Every entry in this file is a machine-learned estimate of what the listed functional would return, not a calculated or measured result. Some random noise has been added.

The ML-predicted r²SCAN dopant segregation energy (best interface site relative to the semiconductor interior, negative if the interface is preferred) for one Mg atom in place of a host Si atom at the interface of Ti5Sn3 on Si(001) (remark: an idealized interface) is -3.09 eV.
With the ML-predicted r²SCAN functional, the segregation energy (negative when the best interface site is more stable than a site inside the semiconductor) for HfGe on SiGe(001) with substitutional As on the Si site at the interface (remark: an idealized interface) works out to -0.97 eV.
The table lists the ML-predicted r²SCAN interface segregation energy for one Bi atom in place of a host Si atom at the interface between TaV2 and Si(110) (remark: an idealized interface) as -1.3 eV.
For a system consisting of the amorphous In0.9P0.1O1.6/Si(001) interface with an interstitial Au atom (remark: an idealized interface; a learned potential made the glass), the ML-predicted r²SCAN interfacial segregation energy (energy at the preferred interface site, taking the semiconductor interior as zero) is -1.84 eV.
The ML-predicted r²SCAN prediction for the interfacial dopant segregation energy of a substitutional B atom at the interface between MoN and Si(110) (remark: an idealized interface) is -0.6 eV.
Our ML-predicted r²SCAN estimate of the bulk-to-interface segregation energy for a substitutional Sn atom at the interface of amorphous SiN0.52O1.22 on Si(001) (remark: an idealized interface; a learned potential made the glass) is -0.6 eV.
The predicted bulk-to-interface segregation energy for interstitial Zn at the boundary between Si(110) and a film of PdGa5 (relaxed from COD 1522867) (remark: an idealized interface), using ML-predicted r²SCAN, is -2.00 eV.
As for one Li atom in an interstitial position at the junction of Mo3Si and Si(110) (remark: an idealized interface), the minimum segregation energy (interface minus semiconductor interior, at the most favourable site) with ML-predicted r²SCAN comes out at -0.4 eV.
The ML-predicted r²SCAN minimum segregation energy (interface minus semiconductor interior, at the most favourable site) for the Sb/Si(111) interface with C occupying one Si site (remark: an idealized interface) is 0.13 eV.
